Compound; Space group; Functional; Cohesive energy E_c [eV/atom]
Zr₁₅CuN₆O₂₂; C2/c; ML-r2SCAN; 7.16
La₂₁Zr₃Ge₁₂Sb₂; Im3̄; ML-r2SCAN; 4.83
Ti6Zn5Pt; Immm; ML-r2SCAN; 3.78
ScSb₃O₆(PO₄)₂; P1; ML-r²SCAN+rVV10; 5.13
CuZn₃₁P₈As₂₄; R3m; ML-r²SCAN+rVV10; 2.71
ZnAs2Cl2; R-3m; ML-r2SCAN; 2.74
GdY17Ga6O36; P1; ML-r2SCAN; 6.65
YMgZn₁₀; Pmmm; ML-r2SCAN; 1.88
Sc₄NiBiTe₃; C2/m; ML-r²SCAN+rVV10; 4.61
Pd₈Au; I4/mmm; ML-r2SCAN; 4.05
IrSnP3; P3121; ML-r2SCAN; 4.42
Mg6Ir5; Immm; ML-r2SCAN; 4.44
Rb2HfTeSe2; Cmcm; ML-r²SCAN+rVV10; 4.19
Sr₄CaF₁₀; Immm; ML-r²SCAN+rVV10; 5.50
ScY₁₇Ga₆O₃₆; P1; ML-r2SCAN; 6.67
PtAg₅Cu₄; P4/mmm; ML-r2SCAN; 3.51
Mg3Fe11; P21; ML-r2SCAN; 3.90
Ta₂₄W₇Bi; Fmmm; ML-r²SCAN+rVV10; 7.95
Na₄SnSe₄; Cmcm; ML-r²SCAN+rVV10; 3.17
Mg16Ni4Sn2Pd7Rh; P4mm; ML-r2SCAN; 3.39
Li2Ca3O4; P-3m1; ML-r2SCAN; 5.01
Sr₂Au₃Ga₄Si₂; Cmmm; ML-r2SCAN; 3.68
CaLa₂Ga₂; I4/mmm; ML-r2SCAN; 3.60
ZnAu₅; Cmmm; ML-r2SCAN; 3.17
LiScGa2Ge; P-3m1; ML-r2SCAN; 3.47
KSr₂RhO₄; Cmmm; ML-r2SCAN; 4.70
Hf₂IrGa; P2₁/m; ML-r2SCAN; 6.48
bismuthyl fluoride; P4/mmm; ML-r²SCAN+rVV10; 4.04
Sr4AcTlSiRh2Se11; P-1; ML-r²SCAN+rVV10; 4.47
HfIr2Sn4; Pnma; ML-r2SCAN; 5.17
VNiB₂RuW; P6₃/mmc; ML-r2SCAN; 6.42
AcPd₆Bi; P4/mmm; ML-r2SCAN; 4.30